Rough figures, taken from calculations and perturbed at random.

The table lists the approximate r2SCAN+rVV10 work of separation for CdI2-type PdTe₂ (0001) on tetragonal CuAl₂ (110) as 1.38 J/m².
Here the work of separation for orthorhombic V₃B₄ (001) on trigonal MgBe₂N₂ (0001) (remark: this method failed a lab check: work of separation) is given by approximate r2SCAN+rVV10 as 2.23 J/m².
The value we adopt for the approximate r2SCAN+rVV10 work of separation of orthorhombic TlF (100) on rhombohedral ZnSnF₆ (011̄2) is about 0.07 J/m².
At the approximate r2SCAN+rVV10 level, the work of separation for the interface between Fe (110) and AlF₃ (101̄0) (remark: this method failed a lab check: a work of adhesion's change between two substrates) is about 0.8 J/m².
Within approximate r2SCAN+rVV10, the work of separation for hexagonal Ta₄AlC₃ (0001) on mullite-type Bi₂Al₄O₉ (100) (remark: this method failed a lab check: work of separation) comes to about 0.8 J/m².
The approximate r2SCAN+rVV10 result for the work of separation of the interface between Pt (001) and Ni₂B (101) is about 4.55 J/m².
